A fitted model's guesses.

ML-HSE06 on a learned potential's paths run on Sr5Ta4O15 (space group P-3m1), Sr migration by the vacancy mechanism, charge: 2, path: the easiest finished: migration barrier = 0.70 eV
ML-r2SCAN on a learned potential's paths run on FeBeS2 (space group Pmc2_1, No. 26), diffusion of interstitial S, path: the easiest finished: migration barrier = 0.61 eV
ML-HSE06 on a learned potential's paths run on InCNO (space group P2), N migration by the vacancy mechanism, charge: -3, path: the easiest finished: migration barrier = 0.87 eV
ML-HSE06 on a learned potential's paths run on SrSnSi3O9 (space group P-6c2, No. 188), Sr vacancy diffusion, ion charge: 2, path: the easiest finished: migration barrier = 1.81 eV
ML-HSE06 on a learned potential's paths run on defect chalcopyrite ZnAl2Se4, diffusion of interstitial Zn, ion charge: 2, path: the easiest finished: migration barrier = 0.86 eV
ML-HSE06 on a learned potential's paths run on AlGe (space group Pbca, No. 61), Ge vacancy diffusion, path: the easiest finished: migration barrier = 0.74 eV
ML-r2SCAN on a learned potential's paths run on HgMg2O3 (space group R-3m, No. 166), Mg vacancy diffusion, ion charge: 2, path: the easiest finished: migration barrier = 1.41 eV
ML-HSE06 on a learned potential's paths run on Ba2Ta2O7 (space group Cmc2_1, No. 36), Ba vacancy diffusion, ion charge: 2, path: the easiest finished: migration barrier = 1.86 eV
ML-HSE06 on a learned potential's paths run on LiSn2Te3 (space group P4/mmm, No. 123), Li vacancy diffusion, ion charge: 3, path: the easiest finished: migration barrier = 0.59 eV
ML-r2SCAN on a learned potential's paths run on Y3AgSnS7 (space group P6_3, No. 173), diffusion of interstitial Ag, ion charge: 1, path: the easiest finished: migration barrier = 0.31 eV
ML-r2SCAN on a learned potential's paths run on Ti3TeSe2 (space group P-6m2, No. 187), diffusion of interstitial Te, path: the easiest finished: migration barrier = 0.73 eV
ML-HSE06 on a learned potential's paths run on Aurivillius-phase SrBi2Nb2O9 (space group Cmc2_1, No. 36), Sr vacancy diffusion, ion charge: 2, path: the easiest finished: migration barrier = 3.84 eV
ML-r2SCAN+U on a learned potential's paths run on Ba4Mn3O10 (space group Cmce, No. 64), Ba vacancy diffusion, ion charge: 2, path: the easiest finished: migration barrier = 2.03 eV
ML-HSE06 on a learned potential's paths run on C16H17NO (space group P21), N migration by the vacancy mechanism, charge: 1, path: the easiest finished: migration barrier = 1.34 eV
ML-r2SCAN on a learned potential's paths run on Ge7Si9 (space group Pm, No. 6), Si vacancy diffusion, path: the easiest finished: migration barrier = 0.63 eV
ML-r2SCAN on a learned potential's paths run on Ca6Ga2O (space group Fm-3m), O migration by the interstitial mechanism, path: the easiest finished: migration barrier = 1.20 eV
ML-r2SCAN+U on a learned potential's paths run on Ni3TeO6 (space group R3, No. 146), O vacancy diffusion, ion charge: -2, path: the easiest finished: migration barrier = 1.39 eV
ML-HSE06 on a learned potential's paths run on Ba4HfTi3S12 (space group I4mm), Ba migration by the interstitial mechanism, charge: 2, path: the easiest finished: migration barrier = 0.71 eV
ML-HSE06 on a learned potential's paths run on Na2SnSe3 (space group Cc, No. 9), Na vacancy diffusion, ion charge: 1, path: the easiest finished: migration barrier = 0.26 eV
ML-r2SCAN+rVV10 on a learned potential's paths run on NdY3Se6 (space group R-3m, No. 166), diffusion of interstitial Se, path: the easiest finished: migration barrier = 0.65 eV
ML-HSE06 on a learned potential's paths run on CdZn7Se8 (space group F-43m, No. 216), Cd vacancy diffusion, ion charge: 1, path: the easiest finished: migration barrier = 1.28 eV
ML-r2SCAN on a learned potential's paths run on Y3Rh5Ga2 (space group P4/mbm), Rh migration by the interstitial mechanism, path: the easiest finished: migration barrier = 0.41 eV
ML-r2SCAN on a learned potential's paths run on Sr3Gd(CN2)2F5 (space group Cm), Sr migration by the vacancy mechanism, charge: 2, path: the easiest finished: migration barrier = 1.03 eV
ML-HSE06 on a learned potential's paths run on Tl6RuO12 (space group R-3m, No. 166), O vacancy diffusion, ion charge: -2, path: the easiest finished: migration barrier = 0.80 eV